Properties predicted by machine learning (not simulated directly).

Within ML-r2SCAN + spin-orbit coupling, YPS4 [P-1] is found to have a spin-splitting parameter α of the valence band of 0.000 eV Å.
Within ML-r2SCAN + spin-orbit coupling, As2LaNaRb2 [Ibam] is found to have a spin-splitting parameter α of the valence band of 0.000 eV Å.
Within ML-r2SCAN + spin-orbit coupling, Cd3Cs2O5Rb2 [P-1] is found to have a spin-splitting parameter α of the valence band of 0.000 eV Å.
BeOSSr [Pbca] was studied in ML-r2SCAN + spin-orbit coupling, where its spin-splitting parameter α of the valence band equals 0.000 eV Å.
GaO8Ra4Ta [Cmmm] was studied in ML-r2SCAN + spin-orbit coupling, where its spin-splitting parameter α of the valence band equals 0.000 eV Å.
F5Ge15H9O2P2 [P-1] was studied in ML-r2SCAN + spin-orbit coupling, where its spin-splitting parameter α of the valence band equals 0.000 eV Å.
C13H10N4O [P-1] was studied in ML-r2SCAN + spin-orbit coupling, where its spin-splitting parameter α of the valence band equals 0.000 eV Å.
Rb2Ge(TiO3)2 [R-3m] was studied in ML-r2SCAN + spin-orbit coupling, where its spin-splitting parameter α of the valence band equals 0.000 eV Å.
Within ML-r2SCAN + spin-orbit coupling, Cs2LiSb2Tl [Ibam] is found to have a spin-splitting parameter α of the valence band of 0.000 eV Å.
Within ML-r2SCAN + spin-orbit coupling, As2Cs2PdS8 [I41/amd] is found to have a spin-splitting parameter α of the valence band of 0.000 eV Å.
GaSe2 [Pnnm] was studied in ML-r2SCAN + spin-orbit coupling, where its spin-splitting parameter α of the valence band equals 0.000 eV Å.
Within ML-r2SCAN + spin-orbit coupling, PbV2O5 [Pmmn] is found to have a spin-splitting parameter α of the valence band of 0.000 eV Å.